P21/c As2Se3(010) on P42/nmc HfO2(001) | ML-r2SCAN+rVV10 with HSE06 band edges | valence offset (film less substrate): 2.89 eV
YAG (110)/rhombohedral alumina (0001) heterostructure | ML-r2SCAN+rVV10 with HSE06 band edges | valence offset (film less substrate): 0.20 eV